Surrogate-model predictions for real and hypothetical materials (not first-principles results)

[ML-r2SCAN+rVV10] Ta(110) on a lithiophosphate-type Li₃PO₄(010) substrate (remark: this method failed a lab check): work of separation = 0.80 J/m²
[ML-r2SCAN+rVV10] TiAl(101) on CoSi(110) (FeSi structure) (remark: this method failed a lab check): work of separation = 3.43 J/m²